Estimated by a model fitted to DFT

1. SrNbO3(100) [Pnma] on a Pb2ZrTiO6(100) [I4mm] [perovskite (110)] substrate: ML-estimated r²SCAN+rVV10 (remark: this method failed a lab check: work of separation) W_sep 2.1 J/m2
2. Pa-3 CuS2(100) on Fm-3m Al(100): ML-estimated r²SCAN+rVV10 W_sep 1.7 J/m2